{"formula": "Rb2Se2O5", "sg": "P1, triclinic", "case": "O interstitial", "xc": "ML-r2SCAN with HSE06 band edges", "remark": "further charges may be stable", "transition level above valence band (+1/0) [eV]": 0.94}
{"formula": "orthorhombic antiperovskite Sr3SiO(100) on an orthorhombic MoO3(100) substrate", "xc": "ML-r2SCAN+rVV10", "remark": "this method failed a lab check", "work of separation [J/m²]": 2.18}
{"formula": "Rh5Pt2La4", "sg": "P2/m, monoclinic", "case": "neutral Pt-site vacancy, Pt-rich", "xc": "ML-r2SCAN", "formation energy [eV]": 1.91}
{"formula": "Ir12Al2TiSc9", "sg": "R3, rhombohedral", "xc": "ML-r2SCAN", "bulk modulus [GPa]": 192}
{"formula": "Pb4Ca6K2O15", "sg": "P2/c, monoclinic", "case": "K-on-Ca antisite defect, in the growth regime where the defect forms most readily", "xc": "ML-r2SCAN with HSE06 band edges", "remark": "further charges may be stable", "formation energy with Fermi level in mid gap [eV]": 1.38}
{"formula": "MgGeN2(100) surface", "sg": "Pna21, orthorhombic", "xc": "ML-BEEF-vdW, on RPBE's structures", "adsorption energy of H by BEEF-vdW [eV]": -0.83}
{"formula": "a-Ca50C24H13N13 (mass density 2.528 g cm⁻³)", "xc": "ML-r2SCAN+rVV10", "remark": "a learned potential made the glass", "Young's modulus [GPa]": 62}
{"formula": "TiN(001) on ZrO2(210) (polar orthorhombic hafnia type)", "xc": "ML-r2SCAN+rVV10 with HSE06 band edges", "electron barrier [eV]": 1.27}
{"formula": "amorphous SiO2/Si3Ge", "xc": "ML-r2SCAN with hybrid band edges", "remark": "a learned potential made the glass; this method failed a lab check", "electron barrier [eV]": 3.44}
{"formula": "Y6Ge2SiTe3", "sg": "C2/m, monoclinic", "xc": "ML-HSE06", "predicted band gap [eV]": 0.00}
{"formula": "Sr8Ca7CrO16", "sg": "P-1", "case": "neutral O vacancy, O-rich", "xc": "ML-r2SCANh", "formation energy [eV]": 6.56}
{"formula": "Y3Si6N11", "sg": "P4bm, tetragonal", "xc": "ML-r2SCAN", "hole mass [m_e]": 1.59}
{"formula": "interface between VRh3 and c-BN(110)", "xc": "ML-r2SCAN", "interface energy [J/m²]": 3.77}
{"formula": "amorphous HfO2/Ti3Re interface", "xc": "ML-r2SCAN", "remark": "a learned potential made the glass", "unrelaxed work of separation [J/m²]": 3.78}
{"formula": "BiMoY3", "sg": "Pm-3m, cubic", "xc": "ML-r2SCAN, quasi-harmonic to first order", "mean linear thermal expansion at 300 K by r2SCAN [10⁻⁶/K]": 10.7}
{"formula": "GdNa2Cl5", "sg": "Pnma, orthorhombic", "case": "temperature: 300", "xc": "ML-r2SCAN+rVV10", "mean lattice thermal conductivity with one isotope of each element at 300 K by the Boltzmann equation in r2SCAN [W/(m K)]": 0.75}
{"formula": "InScY2Ba6Se12", "sg": "Pmm2, orthorhombic", "xc": "ML-r2SCAN+rVV10", "bulk modulus [GPa]": 44.5}
{"formula": "amorphous Sc2Si2O7/SiGe3", "xc": "ML-r2SCAN with hybrid band edges", "remark": "a learned potential made the glass; this method failed a lab check", "electron barrier [eV]": 3.02}
{"formula": "TbAs3S6", "sg": "P21/m, monoclinic", "xc": "ML-r2SCAN+rVV10", "shear modulus [GPa]": 18.6}
{"formula": "Ca2Al2Hf2O9", "sg": "Pbcn", "case": "La on Ca's site", "xc": "ML-r2SCAN with HSE06 band edges", "remark": "further charges may be stable", "transition level above valence band (+1/0) [eV]": 5.93}
{"formula": "Br in Ag at 400 K", "xc": "ML-r2SCAN", "free energy of segregation to grain boundaries [eV]": -0.60}
{"formula": "Ba2YSbO6", "sg": "Fm-3m", "case": "Te on Sb's site", "xc": "ML-HSE06", "remark": "further charges may be stable", "transition level above valence band (+1/0) [eV]": 4.14}
{"formula": "Rh(111) on litharge-type SnO(001)", "xc": "ML-r2SCAN+rVV10 with HSE06 band edges", "electron barrier [eV]": -0.06}
{"formula": "monolayer BiOI on Sn(100)", "xc": "ML-r2SCAN+rVV10", "unrelaxed work of separation [J/m²]": 0.30}
{"formula": "Re(0001) on lithiophosphate-type Li3PO4(010)", "xc": "ML-r2SCAN+rVV10 with HSE06 band edges", "electron barrier [eV]": 4.08}
{"formula": "BaYSe3(031) surface", "sg": "P-1, triclinic", "xc": "ML-r2SCAN", "ionization potential [eV]": 4.83}
{"formula": "cubic CsF(100)/tetragonal Si3Ge(112) [diamond structure (110)]", "xc": "ML-r2SCAN+rVV10 with HSE06 band edges", "valence offset (film less substrate) [eV]": -3.51}
{"formula": "CsCu3TiSe4", "sg": "Cm", "xc": "ML-r2SCAN+rVV10", "hole mass [m_e]": 1.15}
{"formula": "AgIrSnS3", "sg": "Cmcm", "xc": "ML-r2SCAN", "predicted band gap [eV]": 0.10}
{"formula": "ZnHf3B4(10-11) surface", "sg": "P-6m2, hexagonal", "xc": "ML-RPBE", "adsorption energy of S by RPBE [eV]": -2.92}
{"formula": "Ca4Sb2O", "sg": "I4/mmm", "case": "(101) surface", "xc": "ML-r2SCAN+rVV10", "surface energy [J/m²]": 0.90}
{"formula": "AlAs0.125P0.75Sb0.125/In0.3125Ga0.6875P on GaAs(001)", "xc": "ML-HSE06 + spin-orbit coupling", "remark": "this method failed a lab check", "electron barrier from the first layer into the second [eV]": 0.43}